Estimates for ideal, clean interfaces

Within ML-estimated r2SCAN+rVV10, CoSi (100)/PbSe (111) (remark: this method failed a lab check: work of separation) is found to have a work of separation of 1 J/m2. SrN6 (011)/SrAs (10-10) was studied in ML-estimated r2SCAN+rVV10, where its work of separation equals 0.7 J/m2. TaB (001)/BaSnO3 (100) was studied in ML-estimated r2SCAN+rVV10 (remark: this method failed a lab check: work of separation), where its work of separation equals 3.2 J/m2. Within ML-estimated r2SCAN+rVV10, NaInS2 (10-14)/Rb2Se (110) is found to have a work of separation of 0.5 J/m2. Ir(001) on YSi(010) (CrB structure) was studied in ML-estimated r2SCAN+rVV10 (remark: this method has passed no lab check, and failed one on pairs that react), where its work of separation equals 4 J/m2. Within ML-estimated r2SCAN+rVV10, Ni3Ge (110)/Cr2AlC (0001) is found to have a work of separation of 5.2 J/m2. Pa-3 CoS2(100) on Fm-3m Pt(100) was studied in ML-estimated r2SCAN+rVV10, where its work of separation equals 2.5 J/m2. the TaN-terminated TaN (0001) (ε-TaN structure)–Li (110) interface was studied in ML-estimated r2SCAN+rVV10 (remark: this method has passed no lab check, and failed one on pairs that react), where its work of separation equals 2.9 J/m2. Within ML-estimated r2SCAN+rVV10, the HfO2 (110) (polar orthorhombic hafnia structure)–La (111) interface (remark: this method failed a lab check: a work of adhesion's change between two substrates) is found to have a work of separation of 1.8 J/m2. Cu15Si4 (100)/YN (100) was studied in ML-estimated r2SCAN+rVV10 (remark: this method failed a lab check: work of separation), where its work of separation equals 1.9 J/m2. In (001)/GaBO3 (10-11) was studied in ML-estimated r2SCAN+rVV10 (remark: this method failed a lab check: work of separation), where its work of separation equals 0.9 J/m2. Ba2BiSbO6 (11-20)/SiC (110) [F-43m] was studied in ML-estimated r2SCAN+rVV10, where its work of separation equals 2.1 J/m2. LuPd (110)/Li (110) was studied in ML-estimated r2SCAN+rVV10, where its work of separation equals 1.6 J/m2. Within ML-estimated r2SCAN+rVV10, P63/mmc Ti(0001) on Cmcm ZrGe2(021) is found to have a work of separation of 3.7 J/m2. Within ML-estimated r2SCAN+rVV10, RbTmO2 (10-11)/RbSmO2 (10-11) is found to have a work of separation of 0.8 J/m2. Within ML-estimated r2SCAN+rVV10, P63/mmc Ti2GaN(0001) on Pnma Ca2Sn(001) (remark: this method failed a lab check: work of separation) is found to have a work of separation of 2.1 J/m2.